Surrogate-model predictions

1. P63/mmc TiSe(10-10) on Pnnm CaBr2(010): ML-predicted r2SCAN+rVV10 (remark: this method failed a lab check: work of separation) interface separation energy 0.63 J/m2
2. ScAl$_{3}$(100) grown on SmSI(0001): ML-predicted r2SCAN+rVV10 (remark: this method failed a lab check: work of separation) interface separation energy 0.41 J/m2
3. Nb$_{3}$Te(110) grown on PtGe$_{2}$(110): ML-predicted r2SCAN+rVV10 interface separation energy 4.18 J/m2
4. Sr$_{3}$GeO(100) grown on cubic PbTiO$_{3}$(110): ML-predicted r2SCAN+rVV10 interface separation energy 1.4 J/m2
5. I4/mmm TaNi2(001) on I4/mmm HfH2(101): ML-predicted r2SCAN+rVV10 interface separation energy 3.33 J/m2
6. CuAu(101) on a Nb$_{2}$O$_{5}$(100) substrate: ML-predicted r2SCAN+rVV10 (remark: this method failed a lab check: a work of adhesion's change between two substrates) work of interfacial separation per unit area 0.89 J/m2
7. Ca(100) grown on Nb$_{2}$GaC(0001): ML-predicted r2SCAN+rVV10 interface separation energy 2.13 J/m2
8. MgV$_{2}$O$_{6}$(10-1) grown on ZnF$_{2}$(110): ML-predicted r2SCAN+rVV10 interface separation energy 0.67 J/m2
9. YCu$_{5}$(0001) grown on HfPdSn(110): ML-predicted r2SCAN+rVV10 (remark: this method failed a lab check: work of separation) interface separation energy 3.12 J/m2
10. TaIrTe$_{4}$(001) grown on t-ZrO$_{2}$(101): ML-predicted r2SCAN+rVV10 (remark: this method failed a lab check: work of separation) interface separation energy 0.43 J/m2
11. Cu(110) grown on SrP(10-10): ML-predicted r2SCAN+rVV10 (remark: this method failed a lab check: work of separation) interface separation energy 1.85 J/m2
12. P21/c Co2Al9(001) on Fm-3m SrS(100): ML-predicted r2SCAN+rVV10 (remark: this method failed a lab check: work of separation) interface separation energy 0.98 J/m2
13. AlTi$_{4}$N$_{3}$(0001) grown on SrCaSn(100): ML-predicted r2SCAN+rVV10 (remark: this method failed a lab check: work of separation) interface separation energy 1.53 J/m2
14. Tm$_{2}$O$_{3}$(110) grown on t-ZrO$_{2}$(100): ML-predicted r2SCAN+rVV10 interface separation energy 2.91 J/m2
15. Pd$_{3}$Sn(110) grown on PdGa(110): ML-predicted r2SCAN+rVV10 interface separation energy 3.47 J/m2
16. Pt(110) grown on PtSi(100): ML-predicted r2SCAN+rVV10 interface separation energy 4.4 J/m2
17. CuZn(110) on a Ti$_{2}$N(111) substrate: ML-predicted r2SCAN+rVV10 (remark: this method has passed no lab check, and failed one on pairs that react) work of interfacial separation per unit area 2.56 J/m2
18. Os(0001) on a LaScO$_{3}$(010) substrate: ML-predicted r2SCAN+rVV10 (remark: this method failed a lab check: a work of adhesion's change between two substrates) work of interfacial separation per unit area 1.47 J/m2
19. Fe(110) grown on HoRh(110): ML-predicted r2SCAN+rVV10 interface separation energy 3.43 J/m2
20. CaS(100) grown on LaOS(201): ML-predicted r2SCAN+rVV10 interface separation energy 0.78 J/m2
21. CoB(001) grown on V$_{3}$Sn(100): ML-predicted r2SCAN+rVV10 interface separation energy 4.97 J/m2
22. MnO$_{2}$(100) grown on CuInTe$_{2}$(001): ML-predicted r2SCAN+rVV10 interface separation energy 0.86 J/m2
23. Pnma NiGe(011) on R-3m RbPrSe2(10-11): ML-predicted r2SCAN+rVV10 (remark: this method failed a lab check: work of separation) interface separation energy 0.65 J/m2
24. Pnnm InS(100) on Pm-3m RbAu(110): ML-predicted r2SCAN+rVV10 interface separation energy 0.61 J/m2